Machine-learning estimates, not calculations

wurtzite ZnO, $\mathrm{Ni_{Zn}}$-$\mathrm{S_{O}}$ pair by ML-predicted HSE => pair binding energy for $\mathrm{Ni_{Zn}}^{+}$ + $\mathrm{S_{O}}^{0}$ → ($\mathrm{Ni_{Zn}}$-$\mathrm{S_{O}}$)$^{+}$ (positive = bound) 0.41 eV